LiNi3Ag2Sb3 (F-43m) / ML-r²SCAN / intrinsic resistivity at 300 K: 18.2 μΩ cm
intermetallic ZrGa₉Co₈Ir (F-43m, no. 216) / ML-r²SCAN / intrinsic resistivity at 300 K: 27.6 μΩ cm
sodium ytterbium iron phosphide (NaYbFeP₂) (P4/nmm, no. 129) / ML-GGA-PBEsol / intrinsic resistivity at 300 K: 55 μΩ cm
Ba1 Ga10 Ir1 Pt2 Sc2 (P2₁/c, no. 14) / ML-GGA-PBEsol / intrinsic resistivity at 300 K: 39.1 μΩ cm